| formula | symmetry | system | theory | remark | result |
|---|---|---|---|---|---|
| AgTe2F11 | Ima2 | evaluated at temperature T = 300 K | ML-r²SCAN+U | - | lattice thermal conductivity without isotope scattering 0.46 W m-1 K-1 |
| bilayer NpLaTe6 | - | - | ML-r²SCAN+rVV10 | this method failed a lab check | work of adhesion (W_ad) 0.382 J/m2 |
| RhZr on amorphous ZrO2 | - | - | ML-r2SCAN | a learned potential made the glass; this method failed a lab check | effective work function of the metal on the dielectric 3.79 eV |
| Ir(110)/monolayer phosphorene | - | - | ML-r²SCAN+rVV10 | - | unrelaxed separation energy per unit area 5.05 J/m2 |
| crystalline TiZrN2 in contact with a-Al2O3 | - | - | ML-r2SCAN | a learned potential made the glass | unrelaxed interfacial separation energy per unit area 1.57 J/m2 |
| InAs1−xPx (x = 0.1875)/In0.3125Al0.1875Ga0.5As0.4375Sb0.5625, strained to GaAs0.0625Sb0.9375 (001) | - | - | ML-HSE06 with spin–orbit coupling | this method failed a lab check | conduction band step from InAs0.8125P0.1875 to In0.3125Al0.1875Ga0.5As0.4375Sb0.5625 0.55 eV |
| Mo2As | P-31m | (0001) surface | ML-r2SCAN | - | workfunction 4.41 eV |
| SrCaMg6Si4 | I-4m2 | - | ML-r2SCAN | - | K_0 53 GPa |
| Pb(001)/ReO3(110) | - | - | ML-r²SCAN+rVV10 | this method failed a lab check | separation work 0.62 J/m2 |
| HfBa2Si2O8 | R-3m | - | ML-r²SCAN+rVV10 | without LO-TO splitting | top zone-centre optical mode 1022 1/cm |
| Ge | Fd-3m | substitutional Sb atom (SbGe) | an ML model of the study of a defect (r²SCAN, against HSE06's band edges) | further charges may be stable | energy of formation of the defect with the Fermi energy at the gap centre, in the growth limit that favours it 0.57 eV |
| Y2HfIrN2O4 | Pnma | - | ML-r2SCAN | without LO-TO splitting | top zone-centre optical mode 828 1/cm |
| ZnxMg1−xTe (x = 0.8125)/CdS0.25Se0.625Te0.125, strained to CdSe (001) | - | - | ML-HSE06 with spin–orbit coupling | this method failed a lab check | valence band step from CdS0.25Se0.625Te0.125 to Zn0.8125Mg0.1875Te 0.57 eV |
| Ca5Si3 on diamond(111) | - | - | ML-r²SCAN with HSE06 band edges | this method failed a lab check | n-SBH 3.99 eV |
| RhTe2 contact to SiGe(100) | - | - | ML-r2SCAN | - | interfacial energy γ 0.58 J/m2 |
| CsLi2S3H3 | P21/m | neutral vacant Li site (VLi), lithium-rich environment | ML-r²SCAN+rVV10 | - | formation enthalpy 3.52 eV |
| Ba3Zn2Sn3 | P4/mmm | - | ML-HSE06 | - | estimated band gap 0.00 eV |
| amorphous CaO-TiO2 (38 mol% TiO2, balance CaO) | - | - | ML-r²SCAN+rVV10 | a learned potential made the glass | dens. 3.30 g/cc |
| zirconium gallium silicide Zr4GaSi7 | Imm2 | (101) facet | an ML model of the study of adsorption in HSE06 (starting from r²SCAN's structures) | - | ΔE_N* (HSE06) -1.25 eV |
| Re(0001)/monolayer GeSe | - | - | ML-r²SCAN+rVV10 with HSE06 band edges | this method failed a lab check | n-SBH 0.90 eV |
| amorphous Al60Ti32Cu8 oxide | - | - | ML-r²SCAN+rVV10 | a learned potential made the glass | formation energy per atom -3.14 eV/atom |
| Zr3Cu4Hg9Pd20 intermetallic | P-31m | - | ML-r2SCAN | - | K_0 140 GPa |
| TiP contact to ZnO(0001) | - | - | ML-r2SCAN | - | interfacial energy γ -1.66 J/m2 |
| a-SiO2/a-HfO2 interface with MoO_x interlayer (Mo dose 3.6×10¹⁴ cm⁻²) | - | - | ML-r2SCAN | a learned potential made the glass; this method failed a lab check; the HfO2 is largely crystalline | V_th shift -0.245 V |